Approximate values from a learned model for real and hypothetical materials (not calculations).

## Sc<sub>3</sub>Ni<sub>6</sub>Cu<sub>2</sub> in Im-3m
ML-r2SCAN results
small-sphere absorption in water over the 400–700 nm range: 15.0 μm²/μm³

## RbNaIn<sub>2</sub>Cl<sub>8</sub> in I-4
ML-r²SCAN+rVV10 shifted to the HSE06 gap results
Abbe number V<sub>d</sub>: 35.1

## Mg<sub>8</sub>GaNiAu in C2/m
ML-r2SCAN results
⟨ε<sub>2</sub>^inter⟩ (800–2500 nm): 50.4

## Cu<sub>2</sub>CdSiSe<sub>4</sub> in Pmn2<sub>1</sub>
ML-r2SCAN results
electronic polarizability α<sub>e</sub>: 29.8 Å³ per formula unit

## Tl (0001) on top of O-terminated delafossite-type PdCoO<sub>2</sub> (0001)
ML-r²SCAN+rVV10 results
remark: this method failed a lab check
W<sub>adh</sub> (upper limit 2 × metal surface energy): 0.96 J/m^2

## BeFeGeO<sub>4</sub> in R-3
ML-r²SCAN+U results
ferromagnetic stabilization energy relative to the lowest competing magnetic order: -7 meV per magnetic atom

## Cs<sub>8</sub>P<sub>5</sub>Cl in Cm
ML-r²SCAN+rVV10 shifted to the HSE06 gap results
coefficient of direct absorption for 589 nm light: 5.5 per μm

## Zr<sub>3</sub>P<sub>2</sub>B<sub>4</sub> in P4/mnc
ML-r2SCAN results
atomization energy per atom: 6.30 eV atom⁻¹

## TiTaAuN in P-3m1
ML-r2SCAN results
Poisson's ratio σ: 0.338

## monoclinic ZnAs<sub>2</sub> (100)/orthorhombic InGaN<sub>2</sub> (010) [wurtzite (10-10)] heterojunction
ML-r²SCAN+rVV10 with HSE06 band edges results
conduction band step from InGaN<sub>2</sub> to ZnAs<sub>2</sub>: 0.49 eV

## TiRh2Cu2 in Immm
ML-r2SCAN results
ε<sub>2</sub> at 2 eV excluding the intraband (Drude) term: 29.1

## YCoGe<sub>2</sub> in Cmcm
ML-r2SCAN results
vibrational free energy at 100 K: 27.0 meV per atom